H at an interstitial site in orthorhombic barium titanium oxide [Amm2] was studied in an ML model of the study of a defect (r2SCAN, against HSE06's band edges) (remark: further charges may be stable), where its defect formation energy at mid-gap under the most favorable growth conditions equals 0.5 eV. Within ML-r2SCAN with hybrid band edges, the a-LaO1.09N0.27/GaAs interface (remark: a learned potential made the glass; this method failed a lab check) is found to have an electron injection barrier of 1.1 eV. A neutral vacancy on the Hf sublattice in orthorhombic Ga2HfN [Cmmm] (Hf-rich limit) was studied in ML-r2SCAN meta-GGA, where its E_f equals 3.1 eV. the LaCuOSe (102) (P4/nmm)/AlSb (110) (F-43m) interface was studied in ML-r2SCAN+rVV10 with HSE06 band edges, where its VBO (LaCuOSe relative to AlSb) equals -0.6 eV. A (100)-oriented surface of triclinic Be8Na6Se11 [P-1] (from the bulk band edges) was studied in ML-HSE06 hybrid DFT, where its E_vac − E_VBM equals 5.4 eV. Within ML-r2SCAN+rVV10, NiTe2 (0001) (P-3m1) with an AlN (10-10) (P63mc) overlayer (remark: this method failed a lab check) is found to have a work of separation of 0.8 J/m². In0.3125Ga0.6875As0.375P0.625/GaAs on GaAs(001) was studied in ML-HSE06 + SOC (remark: this method failed a lab check), where its VBO (In0.3125Ga0.6875As0.375P0.625 relative to GaAs) equals -0.2 eV. the TaSe2/1L PdSe2 contact was studied in ML-r2SCAN+rVV10, where its unrelaxed work of separation W_sep equals 0.3 J/m². Within ML-r2SCAN+rVV10 with HSE06 band edges, a HoRh (100) (Pm-3m)/Bi2Sn2O7 (110) (Fd-3m) Schottky contact (remark: this method failed a lab check; 4f levels left out) is found to have an electron barrier height of 0.5 eV. Within ML-HSE06 hybrid DFT, rhombohedral CsSn2P3O12 [R-3] is found to have an optical permittivity ε_opt of 2.7. monoclinic Bi3AcCaO7 [P21] was studied in ML-r2SCAN meta-GGA, where its electron effective mass equals 0.8 m_0. Within ML-r2SCAN meta-GGA, orthorhombic PmGaSrO4 [Imma] is found to have a shear modulus G of 49 GPa. tetragonal TiPtO4 [I41md] was studied in ML-r2SCAN, quasi-harmonic to first order, where its r2SCAN-calculated average linear thermal expansivity at T = 300 K equals 4 ×10⁻⁶ K⁻¹. non-crystalline Ge0.07As0.33Te0.5Se0.1 was studied in ML-r2SCAN+D3 (remark: a learned potential made the glass), where its formation energy equals 0.1 eV atom⁻¹. non-crystalline aluminum boron magnesium oxynitride (B/(Al+B+Mg) = 0.21, Mg/(Al+B+Mg) = 0.13, N/(N+O) = 0.36) was studied in ML-r2SCAN+rVV10 (remark: a learned potential made the glass), where its dens. equals 2.9 g/cc. a-SiO2/(In,W)Ox/a-HfO2 (interlayer with In:W = 50:50 and 10.9×10¹⁴ cations cm⁻²) was studied in ML-r2SCAN meta-GGA (remark: a learned potential made the glass; this method failed a lab check; the HfO2 is largely crystalline), where its ΔVt equals -0.20 V.